Surrogate-model predictions for materials that may not exist (not simulated directly)

ML-rev-vdW-DF2 gives TiSeBr [#11] an estimated energy band gap of 0.0 eV.